The numbers that follow are not calculations or measurements: all are machine-learned estimates of what the specified method would give. Some random noise has been added.

Checked the ML-DFT-HSE06 binding energy for neutral pair from neutral constituents (positive = bound) for the bismuth-hydrogen pair (Bi_{Ge}–H_{i}) in diamond-cubic Ge (No. 227) and got 0.1 eV.
The incremental interstitial binding energy for the complex formed when one Na atom in an interstitial position joins the vacancy-dopant cluster As4V in diamond cubic Si (Fd-3m) (remark: all defects neutral), according to ML-DFT-HSE06, is 2.7 eV.
For the interface between Ag(111) and ZrO2(111) (baddeleyite type) containing 10.1 N atoms per square nanometre (remark: this method failed a lab check: a work of adhesion's change between two substrates), ML-r²SCAN+rVV10 gives the relaxed separation work as 0.4 J/m2.
Property: work of separation; system: molybdenum disilicide-type MoSi2(001) covered first with 2.0e14 H atoms per square centimetre and then with Cu(001) (remark: this method has passed no lab check, and failed one on pairs that react); ML-r²SCAN+rVV10 value: about 3.34 J/m2.
The short answer is that the ML-DFT-HSE06 binding energy (positive if they attract) (between neutral defects) for Co on Sn's site next to interstitial F in rutile SnO2 (P42/mnm) is 1.3 eV.
